Calculated results with some random noise added

1. monoclinic HfO₂, La-Li pair (La_Hf–Liᵢ): approximate HSE06 pair binding energy for La_Hf× + Liᵢ• ⇌ (La_Hf–Liᵢ)• (positive means attraction) -0.03 eV